crystal	symmetry	method	interband ε2 (0.5 eV)
YbYAg8Pd12	P-6m2	ML-r2SCAN meta-GGA	82
Mg-Cu-Au compound Mg3Cu2Au3	Pmmm, #47	ML-r2SCAN meta-GGA	84